- lithium ozonide (Imm2): ML-r²SCAN formation energy -0.7 eV per atom
- non-crystalline niobium-antimony-tellurium (35 at.% Nb, 8 at.% Sb and 57 at.% Te): ML-r²SCAN with HSE06's shift (remark: a learned potential made the glass; this method failed a lab check) predicted Tauc gap 1.4 eV